Calculated results with some random noise added

2H-MoS₂, P-Cl pair (P_S–Cl_S) | approximate HSE | binding energy of the complex (positive = bound) for Fermi energy at mid-gap 0.73 eV
baddeleyite-type HfO₂, Ti-Al pair (Ti_Hf–Al_Hf) | approximate HSE | binding energy of the complex (positive = bound) for Al_Hf⁻¹ + Ti_Hf⁻¹ -> (Al_Hf-Ti_Hf)⁻² 0.56 eV
AlN, Li-Ca pair (Li_Al–Ca_Al) | approximate HSE | binding energy of the complex (positive = bound) for Ca_Al⁻¹ + Li_Al⁻² -> (Ca_Al-Li_Al)⁻³ -1.06 eV
Si, H-Ge pair (Hᵢ–Ge_Si) | approximate HSE | binding energy of the complex (positive = bound) for Ge_Si⁰ + Hᵢ⁻¹ -> (Ge_Si-Hᵢ)⁻¹ 0.45 eV
HfZrO4 (Pc), Al on Hf's site next to La on Hf's site, an ordered alloy | approximate HSE (remark: the host may rearrange around Al_Hf–La_Hf(+2); the host may rearrange around Al_Hf(+1); the host may rearrange around La_Hf(+1)) | binding energy of the complex (positive = bound) for Al_Hf⁺¹ + La_Hf⁺¹ -> (Al_Hf-La_Hf)⁺² 1.58 eV
alpha-Al₂O₃ (R3̄c), Ga-F pair (Ga_Al–F_O) | approximate HSE | binding energy of the complex (positive = bound) for Fermi energy at mid-gap 0.26 eV
tetragonal SrTiO₃, strontium divacancy (V_Sr–V_Sr) | approximate HSE (remark: sensitive to the host's soft mode; the perfect host can distort, which the reference lacks; the host may rearrange around v_Sr–v_Sr(0); the host may rearrange around v_Sr(0)) | binding energy of the complex (positive = bound) for neutral defects 0.58 eV
alpha-quartz SiO₂, K-C pair (Kᵢ–C_Si) | approximate HSE (remark: the host may rearrange around C_Si–K_i(-1); the host may rearrange around K_i(-1)) | binding energy of the complex (positive = bound) for C_Si⁰ + Kᵢ⁻¹ -> (C_Si-Kᵢ)⁻¹ 2.23 eV
monoclinic ZrO₂ (P2₁/c), H-Cl pair (Hᵢ–Cl_O) | approximate HSE | binding energy of the complex (positive = bound) for Cl_O⁺¹ + Hᵢ⁺¹ -> (Cl_O-Hᵢ)⁺² -0.13 eV
4H-SiC, Ga-B pair (Ga_Si–B_C) | approximate HSE | binding energy of the complex (positive = bound) for neutral defects 0.96 eV
beta-Ga₂O₃ (C2/m), Li-Li pair (Li_Ga–Li_Ga) | approximate HSE | binding energy of the complex (positive = bound) for Fermi energy at mid-gap -0.35 eV
bixbyite In₂O₃ (Ia3̄), F-Zr pair (Fᵢ–Zr_In) | approximate HSE (remark: F_i can rearrange into a lower defect) | binding energy of the complex (positive = bound) for neutral defects 2.76 eV
zircon-type HfSiO₄, Ti-Si pair (Ti_Hf–Si_Hf) | approximate HSE (remark: the host may rearrange around Si_Hf–Ti_Hf(+2); the host may rearrange around Si_Hf(+2)) | binding energy of the complex (positive = bound) for Si_Hf⁺² + Ti_Hf⁰ -> (Si_Hf-Ti_Hf)⁺² 0.43 eV
MgO, Ti-Na pair (Ti_Mg–Na_Mg) | approximate HSE | binding energy of the complex (positive = bound) for Na_Mg⁻¹ + Ti_Mg⁰ -> (Na_Mg-Ti_Mg)⁻¹ -0.24 eV